A fitted model's guesses for possibly hypothetical materials (not calculations):

ML-r²SCAN run on BaCa3Sn2Ge2O12 in P1 finished: lattice vibrational free energy at 1000 K = -228 meV per atom
ML-r2SCAN with HSE06 band edges run on TlGaGeS3 in P21/m, #11, vacant thallium site (VTl) (remark: further charges may be stable) finished: (0/-) charge transition level below the CBM = 1.19 eV
ML-r²SCAN run on Hf2NiB2 in Cmmm finished: N(E_F) = 0.464 per eV per atom
ML-r²SCAN run on cesium hexafluorotitanate (Cs2TiF6) in Fm-3m, #225 finished: density = 3.87 g/cm³
ML-r²SCAN run on BaTi6B4 in P-3m1, #164 finished: elastic tensor component C33 = 188 GPa
ML-r2SCAN+rVV10 with HSE06 band edges run on Ccce AuSn4(010) on P63mc AlN(11-20), fit 3 (remark: this method failed a lab check) finished: p-type Schottky barrier = 3.01 eV
ML-r2SCAN+rVV10 run on La9InH6OsI15 in Cmc21, #36 finished: predicted direct-gap volume deformation potential a_V = 0.81 eV
ML-r2SCAN with HSE06 band edges run on ZrRhSb in F-43m, #216, carbon atom occupying an antimony lattice site (CSb), in the growth that favours it most (remark: further charges may be stable) finished: E_form at the VBM (q = +2) = 5.14 eV